The ML-estimated linear thermal expansion coefficient of TiSi₂I (room temperature) is 14.2 10⁻⁶ K⁻¹.

The ML-estimated linear thermal expansion coefficient of V₉Ga₂B₆C₄ (room temperature) is 11.3 10⁻⁶ K⁻¹.

The ML-estimated linear thermal expansion coefficient of Rh₂.₀₁SiO₅.₃₈F₀.₆₂H₀.₄₃ (room temperature) is 4.8 10⁻⁶ K⁻¹.